Estimated by a model fitted to DFT

Compound  Functional  Separation work [J/m2]
P4/nmm CuMnAs(001) on Pm-3m VTc(110)  surrogate r2SCAN+rVV10  4.14
TaNi3(001) with a FeNi3(111) overlayer  surrogate r2SCAN+rVV10  4.79